silver tantalate/Sr<sub>0.5</sub>Ba<sub>0.5</sub>TiO<sub>3</sub> heterojunction (substrate: CaHfO<sub>3</sub>(001)) by an ML model of a dielectric-dependent hybrid + spin-orbit coupling (remark: this method failed a lab check) -> conduction band offset of Ba<sub>0.5</sub>Sr<sub>0.5</sub>TiO<sub>3</sub> with respect to AgTaO<sub>3</sub> -0.25 eV
yttrium scandate/BiY<sub>0.5</sub>Al<sub>0.5</sub>O<sub>3</sub> heterojunction (substrate: KTaO<sub>3</sub>(001)) by an ML model of a dielectric-dependent hybrid + spin-orbit coupling (remark: this method failed a lab check) -> conduction band offset of BiAl<sub>0.5</sub>Y<sub>0.5</sub>O<sub>3</sub> with respect to YScO<sub>3</sub> -2.47 eV
β-AlIn0.5Ga0.5O3/β-Al1.5Ga0.5O3 on β-AlGaO3(010) by an ML model of a dielectric-dependent hybrid + spin-orbit coupling (remark: this method failed a lab check) -> conduction band offset of β-Al<sub>1.5</sub>Ga<sub>0.5</sub>O<sub>3</sub> with respect to β-AlIn<sub>0.5</sub>Ga<sub>0.5</sub>O<sub>3</sub> 1.64 eV
LaLu<sub>0.25</sub>Al<sub>0.75</sub>O<sub>3</sub>/BaGe<sub>0.5</sub>Sn<sub>0.5</sub>O<sub>3</sub> heterojunction (substrate: SrTiO<sub>3</sub>(001)) by an ML model of a dielectric-dependent hybrid + spin-orbit coupling (remark: this method failed a lab check) -> conduction band offset of BaSn<sub>0.5</sub>Ge<sub>0.5</sub>O<sub>3</sub> with respect to LaAl<sub>0.75</sub>Lu<sub>0.25</sub>O<sub>3</sub> -4.04 eV
KSb<sub>0.5</sub>Ta<sub>0.5</sub>O<sub>3</sub>/strontium titanate heterojunction (substrate: PbSnO<sub>3</sub>(001)) by an ML model of a dielectric-dependent hybrid + spin-orbit coupling (remark: this method failed a lab check) -> conduction band offset of SrTiO<sub>3</sub> with respect to KTa<sub>0.5</sub>Sb<sub>0.5</sub>O<sub>3</sub> -0.74 eV
β-Al0.5In0.25Ga1.25O3/β-Al1.5In0.25Ga0.25O3 on β-Al1.25Ga0.75O3(001) by an ML model of a dielectric-dependent hybrid + spin-orbit coupling (remark: this method failed a lab check) -> conduction band offset of β-Al<sub>1.5</sub>In<sub>0.25</sub>Ga<sub>0.25</sub>O<sub>3</sub> with respect to β-Al<sub>0.5</sub>In<sub>0.25</sub>Ga<sub>1.25</sub>O<sub>3</sub> 0.74 eV
BiGaO<sub>3</sub>/LaSc<sub>0.75</sub>Al<sub>0.25</sub>O<sub>3</sub> heterojunction (substrate: LaAl<sub>0.75</sub>Sc<sub>0.25</sub>O<sub>3</sub>(001)) by an ML model of a dielectric-dependent hybrid + spin-orbit coupling (remark: this method failed a lab check) -> conduction band offset of LaAl<sub>0.25</sub>Sc<sub>0.75</sub>O<sub>3</sub> with respect to BiGaO<sub>3</sub> 2.04 eV
Ca<sub>0.5</sub>Ba<sub>0.5</sub>TiO<sub>3</sub>/silver niobate heterojunction (substrate: NaSbO<sub>3</sub>(001)) by an ML model of a dielectric-dependent hybrid + spin-orbit coupling (remark: this method failed a lab check) -> conduction band offset of AgNbO<sub>3</sub> with respect to Ba<sub>0.5</sub>Ca<sub>0.5</sub>TiO<sub>3</sub> -0.58 eV
β-AlIn0.25Ga0.75O3/β-Al1.25In0.5Ga0.25O3 on β-Ga2O3(010) by an ML model of a dielectric-dependent hybrid + spin-orbit coupling (remark: this method failed a lab check) -> conduction band offset of β-Al<sub>1.25</sub>In<sub>0.5</sub>Ga<sub>0.25</sub>O<sub>3</sub> with respect to β-AlIn<sub>0.25</sub>Ga<sub>0.75</sub>O<sub>3</sub> -0.22 eV
barium titanate/lanthanum scandate heterojunction (substrate: BaSnO<sub>3</sub>(001)) by an ML model of a dielectric-dependent hybrid + spin-orbit coupling (remark: this method failed a lab check) -> conduction band offset of LaScO<sub>3</sub> with respect to BaTiO<sub>3</sub> 2.72 eV
β-Al<sub>0.5</sub>In<sub>0.25</sub>Ga<sub>1.25</sub>O<sub>3</sub>/β-AlGaO<sub>3</sub> heterojunction (substrate: β-Al<sub>0.5</sub>In<sub>0.25</sub>Ga<sub>1.25</sub>O<sub>3</sub>(−201)) by an ML model of a dielectric-dependent hybrid + spin-orbit coupling (remark: this method failed a lab check) -> conduction band offset of β-AlGaO<sub>3</sub> with respect to β-Al<sub>0.5</sub>In<sub>0.25</sub>Ga<sub>1.25</sub>O<sub>3</sub> 0.51 eV
BiSc<sub>0.75</sub>Al<sub>0.25</sub>O<sub>3</sub>/Pb<sub>0.5</sub>Ba<sub>0.5</sub>ZrO<sub>3</sub> heterojunction (substrate: SrHfO<sub>3</sub>(001)) by an ML model of a dielectric-dependent hybrid + spin-orbit coupling (remark: this method failed a lab check) -> conduction band offset of Ba<sub>0.5</sub>Pb<sub>0.5</sub>ZrO<sub>3</sub> with respect to BiAl<sub>0.25</sub>Sc<sub>0.75</sub>O<sub>3</sub> 0.78 eV
lanthanum scandate/barium germanate heterojunction (substrate: BiScO<sub>3</sub>(001)) by an ML model of a dielectric-dependent hybrid + spin-orbit coupling (remark: this method failed a lab check) -> conduction band offset of BaGeO<sub>3</sub> with respect to LaScO<sub>3</sub> -4.04 eV
barium stannate/BaGe<sub>0.75</sub>Ti<sub>0.25</sub>O<sub>3</sub> heterojunction (substrate: Ba<sub>0.5</sub>Sr<sub>0.5</sub>ZrO<sub>3</sub>(001)) by an ML model of a dielectric-dependent hybrid + spin-orbit coupling (remark: this method failed a lab check) -> conduction band offset of BaTi<sub>0.25</sub>Ge<sub>0.75</sub>O<sub>3</sub> with respect to BaSnO<sub>3</sub> 0.22 eV
LaAl0.75Sc0.25O3/SrSnO3 on KTaO3(001) by an ML model of a dielectric-dependent hybrid + spin-orbit coupling (remark: this method failed a lab check) -> conduction band offset of SrSnO<sub>3</sub> with respect to LaAl<sub>0.75</sub>Sc<sub>0.25</sub>O<sub>3</sub> -2.15 eV
SrSn0.5Ti0.5O3/CaSnO3 on KNb0.75Sb0.25O3(001) by an ML model of a dielectric-dependent hybrid + spin-orbit coupling (remark: this method failed a lab check) -> conduction band offset of CaSnO<sub>3</sub> with respect to SrSn<sub>0.5</sub>Ti<sub>0.5</sub>O<sub>3</sub> -0.84 eV
β-AlGa<sub>0.5</sub>In<sub>0.5</sub>O<sub>3</sub>/β-AlYO<sub>3</sub> heterojunction (substrate: β-Al<sub>1.25</sub>Ga<sub>0.75</sub>O<sub>3</sub>(010)) by an ML model of a dielectric-dependent hybrid + spin-orbit coupling (remark: this method failed a lab check) -> conduction band offset of β-AlYO<sub>3</sub> with respect to β-AlIn<sub>0.5</sub>Ga<sub>0.5</sub>O<sub>3</sub> 2.37 eV
SrTi<sub>0.5</sub>Hf<sub>0.5</sub>O<sub>3</sub>/lead titanate heterojunction (substrate: Ba<sub>0.5</sub>Sr<sub>0.5</sub>TiO<sub>3</sub>(001)) by an ML model of a dielectric-dependent hybrid + spin-orbit coupling (remark: this method failed a lab check) -> conduction band offset of PbTiO<sub>3</sub> with respect to SrHf<sub>0.5</sub>Ti<sub>0.5</sub>O<sub>3</sub> -1.01 eV
KTaO3/K0.5Na0.5Ta0.25Nb0.75O3 on LaAl0.75Lu0.25O3(001) by an ML model of a dielectric-dependent hybrid + spin-orbit coupling (remark: this method failed a lab check) -> conduction band offset of K<sub>0.5</sub>Na<sub>0.5</sub>Ta<sub>0.25</sub>Nb<sub>0.75</sub>O<sub>3</sub> with respect to KTaO<sub>3</sub> -0.44 eV
La<sub>0.5</sub>Y<sub>0.5</sub>Al<sub>0.75</sub>Sc<sub>0.25</sub>O<sub>3</sub>/Sr<sub>0.5</sub>Ba<sub>0.5</sub>HfO<sub>3</sub> heterojunction (substrate: BaZr<sub>0.5</sub>Ti<sub>0.5</sub>O<sub>3</sub>(001)) by an ML model of a dielectric-dependent hybrid + spin-orbit coupling (remark: this method failed a lab check) -> conduction band offset of Ba<sub>0.5</sub>Sr<sub>0.5</sub>HfO<sub>3</sub> with respect to La<sub>0.5</sub>Y<sub>0.5</sub>Al<sub>0.75</sub>Sc<sub>0.25</sub>O<sub>3</sub> -0.81 eV
SrHf<sub>0.75</sub>Zr<sub>0.25</sub>O<sub>3</sub>/SrGe<sub>0.25</sub>Ti<sub>0.75</sub>O<sub>3</sub> heterojunction (substrate: LaAlO<sub>3</sub>(001)) by an ML model of a dielectric-dependent hybrid + spin-orbit coupling (remark: this method failed a lab check) -> conduction band offset of SrTi<sub>0.75</sub>Ge<sub>0.25</sub>O<sub>3</sub> with respect to SrZr<sub>0.25</sub>Hf<sub>0.75</sub>O<sub>3</sub> -1.84 eV
SrHf<sub>0.75</sub>Zr<sub>0.25</sub>O<sub>3</sub>/PbTi<sub>0.75</sub>Sn<sub>0.25</sub>O<sub>3</sub> heterojunction (substrate: SrZr<sub>0.25</sub>Sn<sub>0.75</sub>O<sub>3</sub>(001)) by an ML model of a dielectric-dependent hybrid + spin-orbit coupling (remark: this method failed a lab check) -> conduction band offset of PbSn<sub>0.25</sub>Ti<sub>0.75</sub>O<sub>3</sub> with respect to SrZr<sub>0.25</sub>Hf<sub>0.75</sub>O<sub>3</sub> -2.31 eV
KNbO3/K0.5Ag0.5TaO3 on YInO3(001) by an ML model of a dielectric-dependent hybrid + spin-orbit coupling (remark: this method failed a lab check) -> conduction band offset of K<sub>0.5</sub>Ag<sub>0.5</sub>TaO<sub>3</sub> with respect to KNbO<sub>3</sub> 0.74 eV
lanthanum indate/BaTi<sub>0.75</sub>Zr<sub>0.25</sub>O<sub>3</sub> heterojunction (substrate: BiSc<sub>0.5</sub>In<sub>0.5</sub>O<sub>3</sub>(001)) by an ML model of a dielectric-dependent hybrid + spin-orbit coupling (remark: this method failed a lab check) -> conduction band offset of BaZr<sub>0.25</sub>Ti<sub>0.75</sub>O<sub>3</sub> with respect to LaInO<sub>3</sub> -1.64 eV